Estimates, from a fitted model

ML-estimated bandgap [eV]
Na0.495Ag0.005GePb1.75S4 = 2.05
Na0.4Li1.6O = 6.19
Si0.59Ge0.41 = 1.01
BiTiO3 = 2.53
Sr3As2SiS2O10 = 4.37
Li0.2K0.6Fe1.6O2 = 1.56
TlGaS3 = 2.28
ZnSe0.3S0.7 = 3.19
ZnIn2Se2.5Te1.5 = 1.69
BeGe0.6Si0.4N2 = 5.35
Mo0.98Bi0.02O3 = 2.73
Sr2NiGe2S6O = 2.53
Ba3AlAs0.75P2.25 = 1.16
Sr4AlNbO8 = 4.02
K2HgIBr5 = 2.39
Li2EuSiS4 = 2.68
Br2O6Pt = 2.36
Tl0.99K0.01Cl2 [I41/a, no. 88] = 2.85
BaSiAg5Se7As = 1.39
InSb0.97Bi0.03 = 0.17
Al0.35In0.65P = 2.20
B6Bi3Br17C24H66O3 = 2.62
RbMn4Sb3 = 0.76
In2SiPbSe6 = 1.79
Sr4WN4Cl2 = 2.92
Cr0.01Fe0.99F2 = 5.80
Al0.1TlIn0.9Sn2Se6 = 1.53
Zr6GeO10 = 2.31
Sm2Dy2V6O21 = 3.22
Al0.24Ga0.76N = 3.91
AlP0.05N0.95 = 5.46
GdNbS4 = 1.58